Approximate values from a learned model for possibly hypothetical materials

When B3 Fe5 (space group I4/mcm, No. 140) is calculated with ML-r2SCAN, the mean linear thermal expansion at 300 K is 8.0 ppm/K.
We ran ML-r2SCAN+U on Cr2 F18 Mo1 Pd1 W2 (space group R32, No. 155) and found that its mean linear thermal expansion at 300 K is 15.0 ppm/K.
When Al1 Cu2 In1 Ni1 Ti1 (space group P4/mmm, No. 123) is calculated with ML-r2SCAN, quasi-harmonic to first order, the mean linear thermal expansion at 300 K by r2SCAN is 13.5 10⁻⁶/K.
When Rh3 Ta1 (space group Pm-3m, No. 221) is calculated with ML-r2SCAN, the mean linear thermal expansion at 300 K is 7.4 ppm/K.
When NdSbO4 (space group I41md) is calculated with ML-r2SCAN, quasi-harmonic to first order, the mean linear thermal expansion at 300 K by r2SCAN is 4.0 10⁻⁶/K.
When Rh3 Si2 Y1 (space group P6/mmm, No. 191) is calculated with ML-r2SCAN, quasi-harmonic to first order, the mean linear thermal expansion at 300 K by r2SCAN is 8.6 10⁻⁶/K.
We ran ML-r2SCAN on In1 Li1 O4 Pt1 (space group Imma, No. 74) and found that its mean linear thermal expansion at 300 K is 8.1 ppm/K.
We ran ML-r2SCAN on K2O2 (potassium peroxide) (space group P63/mmc, No. 194) and found that its mean linear thermal expansion at 300 K is 28.7 ppm/K.
We ran ML-r2SCAN on Hf1 Mo3 (space group Pm-3n, No. 223) and found that its mean linear thermal expansion at 300 K is 5.7 ppm/K.
When RbSb(SO4)F2 (space group Pna21) is calculated with ML-r2SCAN, the mean linear thermal expansion at 300 K is 24.7 ppm/K.
We ran ML-r2SCAN+U on Ga1 Li6 Mn6 O19 Ti1 (space group P4332, No. 212) and found that its mean linear thermal expansion at 300 K is 8.7 ppm/K.
When S1 Te1 (space group P-6m2, No. 187) is calculated with ML-r2SCAN, quasi-harmonic to first order, the mean linear thermal expansion at 300 K by r2SCAN is 23.5 10⁻⁶/K.
When In2AlSb3 (space group P1) is calculated with ML-r2SCAN+rVV10, the mean linear thermal expansion at 300 K is 5.4 ppm/K.
We ran ML-r2SCAN on Ga3 Li1 Na2 Se6 (space group I-42d, No. 122) and found that its mean linear thermal expansion at 300 K is 14.5 ppm/K.
When Cr1 Hf1 Sb4 (space group Cm, No. 8) is calculated with ML-r2SCAN, the mean linear thermal expansion at 300 K is 12.6 ppm/K.
When Ge1 O1 Sn1 (space group C2/m, No. 12) is calculated with ML-r2SCAN, the mean linear thermal expansion at 300 K is 12.2 ppm/K.
When C2 Nb1 V3 (space group Fmm2, No. 42) is calculated with ML-r2SCAN, quasi-harmonic to first order, the mean linear thermal expansion at 300 K by r2SCAN is 5.3 10⁻⁶/K.
We ran ML-r2SCAN on Cd2 La1 Li3 O6 (space group C2/m, No. 12) and found that its mean linear thermal expansion at 300 K is 19.3 ppm/K.
We ran ML-r2SCAN, quasi-harmonic to first order on P13 Pd20 Zr6 (space group P-6, No. 174) and found that its mean linear thermal expansion at 300 K by r2SCAN is 11.5 10⁻⁶/K.
We ran ML-r2SCAN on Ni1 O5 Sr1 (space group P-1, No. 2) and found that its mean linear thermal expansion at 300 K is 16.2 ppm/K.
We ran ML-r2SCAN, quasi-harmonic to first order on B4 Bi2 Se9 (space group Pbam, No. 55) and found that its mean linear thermal expansion at 300 K by r2SCAN is 11.1 10⁻⁶/K.
We ran ML-r2SCAN+rVV10 on Al1 In7 Sb8 (space group F-43m, No. 216) and found that its mean linear thermal expansion at 300 K is 5.3 ppm/K.
We ran ML-r2SCAN+rVV10 on Ca15Gd2Te14 (space group P-1) and found that its mean linear thermal expansion at 300 K is 14.5 ppm/K.
When Hf2 Ir1 Ni2 Rh4 (space group I4/mmm, No. 139) is calculated with ML-r2SCAN, quasi-harmonic to first order, the mean linear thermal expansion at 300 K by r2SCAN is 8.5 10⁻⁶/K.